Q: What does ML-r2SCAN+rVV10 give for orthorhombic ZrSi(001) deposited on cubic LaB6(111) (remark: this method failed a lab check)?
A: The ideal work of separation is 1.92 J m-2.

Task: estimate the ML-r²SCAN result for amorphous SiO2/HfO2 with a mixed-oxide dipole layer (50% La, 50% V) (remark: a learned potential made the glass; this method failed a lab check; the HfO2 is largely crystalline).
Answer: Vth change -0.386 V

Q: What does ML-HSE06 give for P on Bi's site in Sr2BiP3O11 (P-1) (remark: further charges may be stable)?
A: The (+/0) thermodynamic transition level above the valence band edge is 2.04 eV.

Task: estimate the ML-HSE06 result for orthorhombic strontium lanthanum cobalt oxide Sr2LaCo3O8 (Pbcm, #57).
Answer: predicted band gap 1.49 eV

Q: What does ML-HSEsol give for Cu5AlO4 (R3m)?
A: The predicted band gap is 1.55 eV.

Q: What does ML-r²SCAN give for tin dissolved at low concentration in fcc Pd?
A: The heat of solution with respect to the pure elemental solute is -2.04 eV.

Task: estimate the ML-r2SCAN+rVV10 result for monoclinic lutetium bismuth bromide LuBiBr6 (C2, #5).
Answer: effective mass of electrons 1.93 m₀

Q: What does ML-HSEsol give for triclinic zinc copper oxide ZnCuO2 (P-1, #2)?
A: The predicted band gap is 2.95 eV.